ML estimates for real and hypothetical materials (not simulated directly)

When tetragonal RbSrTaO4 (space group No. 107) is calculated with ML-r²SCAN shifted to the HSE06 gap, the Abbe number is 35.